Estimated by a model fitted to DFT

When tetragonal Co2B(101)/cubic NiAl(110) is calculated with ML-predicted r2SCAN+rVV10, the work of separation is 4.06 J/m2.
We ran ML-predicted r2SCAN+rVV10 on tetragonal Mo3B2(100)/rhombohedral CuGaO2(01-12) (remark: this method failed a lab check: work of separation) and found that its work of separation is 1.83 J/m2.
We ran ML-predicted r2SCAN+rVV10 on Pm-3m TiRe(100) on P63/mmc Mg(0001) and found that its work of separation is 3.27 J/m2.
When Cmcm TiSi2(010) on R-3m NaLuS2(10-14) is calculated with ML-predicted r2SCAN+rVV10 (remark: this method failed a lab check: work of separation), the work of separation is 1.1 J/m2.
When tetragonal Cr5B3(112)/cubic Fe(110) is calculated with ML-predicted r2SCAN+rVV10, the work of separation is 5.26 J/m2.
We ran ML-predicted r2SCAN+rVV10 on P63/mmc Ti(10-10) on Pnma Cs2S(001) (remark: this method failed a lab check: work of separation) and found that its work of separation is 1.16 J/m2.
When Fe(110) deposited on GaN(11−20) is calculated with ML-predicted r2SCAN+rVV10 (remark: this method failed its lab check), the work of separation is 2.65 J/m2.
When β-TeO3(0001)/aragonite-type LaBO3(100) is calculated with ML-predicted r2SCAN+rVV10, the work of separation is 1.34 J/m2.
When orthorhombic GeSe(100)/cubic MgSe(100) is calculated with ML-predicted r2SCAN+rVV10, the work of separation is 0.35 J/m2.
When Pt3Sn(111) on MoO2(−101) (tugarinovite structure) is calculated with ML-predicted r2SCAN+rVV10 (remark: this method has passed no lab check, and failed one on pairs that react), the work of separation is 1.21 J/m2.
We ran ML-predicted r2SCAN+rVV10 on δ-Ni2Si(001)/TaN(11-20) (P-6m2) and found that its work of separation is 4.2 J/m2.
We ran ML-predicted r2SCAN+rVV10 on P63/mmc Sm(0001) on P63/mmc K3Sb(10-10) (remark: this method failed a lab check: work of separation) and found that its work of separation is 0.49 J/m2.
We ran ML-predicted r2SCAN+rVV10 on rhombohedral As(0001)/trigonal TiTe2(0001) and found that its work of separation is 0.43 J/m2.
We ran ML-predicted r2SCAN+rVV10 on Ru(0001) on Al-ended Ti3AlC2(0001) (312 MAX structure) (remark: this method has passed no lab check, and failed one on pairs that react) and found that its work of separation is 4.5 J/m2.
When Pnnm Zr2Se(110) on Pm-3m HoTl(110) is calculated with ML-predicted r2SCAN+rVV10, the work of separation is 2.29 J/m2.
We ran ML-predicted r2SCAN+rVV10 on orthorhombic SrCaSi(100)/rutile CoF2(100) and found that its work of separation is 1.64 J/m2.